ML-r²SCAN predicts that Sc6RuGa5 intermetallic in Cmmm has an ε″ (interband, 5 eV) of 8.9.